crystal	symmetry	system	functional	remark	result
interface between crystalline ReC and a-Al₂O₃	-	-	ML-r2SCAN	a learned potential made the glass; this method failed a lab check	effective work function 4.4 eV
Al8As7Sb	F-43m	Mn on Al's site	ML-r²SCAN with HSE06 band edges	further charges may be stable	acceptor ionization energy (1-/0) 0.7 eV
Th₃O	P6₃22	-	ML-r2SCAN	-	ρ(300 K) 48 μΩ cm
Mg3WO6	R-3	interstitial H	ML-DD-RSH-CAM	further charges may be stable	transition level ε(0/1+) measured from the VBM 4.8 eV
Bi(0001) bonded to SiO₂(101) (α-cristobalite structure)	-	-	ML-r²SCAN+rVV10 with HSE06 band edges	-	n-type barrier height 3.5 eV
Mn₇SnP₂	I4/mmm	-	ML-r2SCAN	-	compression modulus 81 GPa
amorphous Si₀.₆₇Y₀.₃₃O₁.₅₇N₀.₁₇	-	-	ML-r2SCAN	a learned potential made the glass	energy of formation per atom -3.0 eV atom⁻¹
GaP(100) covered by NiGe	-	-	ML-r2SCAN	-	specific interfacial energy 1.2 J m⁻²
Ca3Hf4MgS12	R3	-	ML-r2SCAN	-	electron band mass 1.3 m_0
YZnAl4	Cmcm	(010) surface	ML-PBEsol	-	workfunction 4.2 eV
MgSiN₂(010) on RbHoS₂(0001)	-	-	ML-r²SCAN+rVV10 with HSE06 band edges	4f levels left out	VBO (MgSiN₂ relative to RbHoS₂) -3.7 eV
interface between crystalline FeC and a-HfO₂	-	-	ML-r2SCAN	a learned potential made the glass	W_sep (unrelaxed) 1.5 J m⁻²
Rb2NaHgCl5O11	Pnma	-	ML-HSE06	-	estimated electronic band gap 4.6 eV
Os(0001) bonded to NaF(001) (rock salt structure)	-	-	ML-r²SCAN+rVV10	this method failed a lab check	work of separation W_sep 0.4 J m⁻²
amorphous In7Te67Se26	-	-	ML-r²SCAN+rVV10	a learned potential made the glass	volumetric mass density 5.5 g/cc
BaMg₃Ge₄O₁₂	P4/ncc	-	ML-r²SCAN+U	-	shear modulus G 53 GPa